{"compound": "PbGeO₃/NaSbO₃ interface on CaZrO₃(001)", "method": "an ML model of a dielectric-dependent hybrid with spin–orbit coupling", "remark": "this method failed a lab check", "VBO (PbGeO₃ relative to NaSbO₃) [eV]": 1.5}
{"compound": "CuAlSi2TeS5", "space_group": "P2", "system": "(12-3) surface", "method": "ML-r2SCAN+rVV10", "VBM depth below vacuum [eV]": 5.6}
{"compound": "Ti₀.₇₆La₀.₂₄O₁.₈₈ glass", "method": "ML-r2SCAN+rVV10", "remark": "a learned potential made the glass", "energy of formation ΔE_f [eV per atom]": -3.5}
{"compound": "Ba2WO5", "space_group": "C2/m", "method": "ML-HSE06 hybrid DFT", "predicted bandgap energy [eV]": 4.4}